These calculated values have been blurred a little, so none is exact

{"formula": "polar orthorhombic HfO2", "case": "1NN complex of La on the Hf sublattice with a vacancy left by a missing O atom", "xc": "approximate HSE06", "0/-1 thermodynamic level (from VBM) [eV]": 4.2}
{"formula": "silicon", "case": "Al-on-Si substitution with a single Li interstitial as its nearest neighbour", "xc": "approximate HSE06", "binding energy in the neutral charge state [eV]": 1.83}
{"formula": "rhombohedral LaAlO3", "sg": "R-3c", "case": "F-on-O substitution next to F at a site normally held by O", "xc": "approximate HSE06", "binding energy of the neutral pair [eV]": -0.71}
{"formula": "bixbyite Y2O3", "case": "Al on Y's site next to Hf on Y's site", "xc": "approximate HSE06", "fixed-charge binding energy (q = -1) [eV]": -0.05}
{"formula": "zinc-blende GaAs", "case": "diffusing Li interstitials in charge state +1", "xc": "approximate HSE06", "rate-limiting migration barrier (in all three dimensions) [eV]": 0.44}
{"formula": "wurtzite AlN", "case": "Al-site In with an adjacent Al vacancy, q = -3", "xc": "approximate r2SCAN", "rate-limiting migration barrier (within the (0 0 1) plane) [eV]": 2.77}
{"formula": "HfSiO4", "sg": "I41/amd", "case": "interstitial Cu diffusion, zircon-type, charge +2, unpaired electrons: 1", "xc": "approximate r2SCAN", "kinetic barrier to long-range diffusion (along [0 0 1]) [eV]": 0.07}
{"formula": "litharge-type SnO", "case": "Ta(i), q = +2, unpaired electrons: 1", "xc": "approximate HSE06", "remark": "r2SCAN's barrier changed by +0.33 eV from the smaller supercell to the larger, so it may not be converged in the cell's size; In r2SCAN a form with the displaced host atom further from the guest, or the host further rearranged, lies up to 0.5 eV below the lowest compact form", "migration barrier (within the (0 0 1) plane) [eV]": 1.83}
{"formula": "TiO2", "sg": "P42/mnm", "case": "Cu migration by the interstitial mechanism, rutile, charge +2, unpaired electrons: 1", "xc": "approximate r2SCAN", "long-range migration barrier (along [0 0 1]) [eV]": 0.11}
{"formula": "alpha-quartz SiO2", "sg": "P3221", "case": "C at a site normally held by O adjacent to As occupying one Si site", "xc": "approximate HSE06", "remark": "As_Si–C_O(+1) can rearrange into a lower defect; As_Si–C_O can rearrange into a lower defect; the host may rearrange around As_Si–C_O(+2)", "energy of the +2/+1 transition above the valence band top [eV]": 1.18}
{"formula": "wurtzite GaN", "case": "substitutional tin on the gallium sublattice beside manganese on the gallium site", "xc": "approximate HSE06", "transition level above valence band (+1/0) [eV]": 1.25}
{"formula": "Ga2O3", "sg": "C2/m", "case": "Si(Ga) diffusing via V(Ga) in the -2 charge state, β-phase", "xc": "approximate HSE06", "remark": "r2SCAN's barrier changed by +0.40 eV from the smaller supercell to the larger, so it may not be converged in the cell's size", "kinetic barrier to long-range diffusion (within the (1 0 0) plane) [eV]": 2.97}
{"formula": "4H-SiC", "case": "magnesium on the silicon site beside boron in place of one carbon atom", "xc": "approximate HSE06", "remark": "B_C–Mg_Si can rearrange into a lower defect", "-1/-2 charge-state transition energy above the VBM [eV]": 1.61}
{"formula": "Hf0.5Zr0.5O2 in hafnia's polar orthorhombic form, with Hf and Zr in alternate (001) planes", "case": "Sc substituting for Hf beside La replacing a Hf atom", "xc": "approximate HSE06", "remark": "the host may rearrange around La_Hf–Sc_Hf(+1); the host may rearrange around La_Hf(+1)", "binding energy (positive if they attract) (La_Hf(+1) + Sc_Hf(0) → La_Hf–Sc_Hf(+1)) [eV]": 1.33}
{"formula": "SiGe, ordered as zinc blende (the real alloy is random)", "case": "1NN complex of substitutional As on the Si site with the Si vacancy", "xc": "approximate HSE06", "remark": "As_Si–v_Si(0) can rearrange into a lower defect; As_Si–v_Si(-1) can rearrange into a lower defect", "0/-1 level, VBM-referenced [eV]": 0.71}
{"formula": "fluorite CaF2", "case": "one Na atom in place of a host Ca atom adjacent to a vacancy on the F sublattice", "xc": "approximate HSE06", "neutral binding energy [eV]": 7.01}
{"formula": "diamond", "case": "Al on C's site next to Sn on C's site", "xc": "approximate HSE06", "binding energy, neutral complex from neutral partners [eV]": 1.03}
{"formula": "monoclinic ZrO2", "case": "complex of the Hf_Zr substitutional defect and Nb substituting for Zr at nearest-neighbour separation", "xc": "approximate HSE06", "binding energy (positive if they attract) (between neutral defects) [eV]": 0.32}
{"formula": "bulk 2H-WS2", "case": "substitutional Mo on the W site and Cl occupying one S site side by side", "xc": "approximate HSE06", "fixed-charge binding energy for Cl_S(+1) + Mo_W(0) → Cl_S–Mo_W(+1) [eV]": 0.45}
{"formula": "zircon, ZrSiO4", "case": "+1 state of Au_i", "xc": "approximate HSE06", "migration barrier (along [0 0 1]) [eV]": 0.09}
{"formula": "bixbyite In2O3", "sg": "Ia-3", "case": "Mg atom occupying an In site paired with Sn replacing an In atom", "xc": "approximate HSE06", "remark": "the host may rearrange around Mg_In(+1)", "binding energy (positive if they attract) (Fermi level at the host's own trapped hole's level) [eV]": -0.34}
{"formula": "La2O3", "sg": "P-3m1", "case": "Si migration by the interstitial mechanism, hexagonal, charge 0", "xc": "approximate HSE06", "rate-limiting migration barrier (within the (0 0 1) plane) [eV]": 1.01}
{"formula": "cuprite Cu2O", "case": "Mg_Cu substitutional defect next to a vacant O site", "xc": "approximate HSE06", "remark": "Mg_Cu–v_O(0) has rearranged away from the named sites", "charge-neutral pair binding energy [eV]": 0.69}
{"formula": "MgO", "sg": "Fm-3m", "case": "migration of interstitial Zn, rock-salt, charge 0", "xc": "approximate r2SCAN", "migration barrier (in all three dimensions) [eV]": 1.16}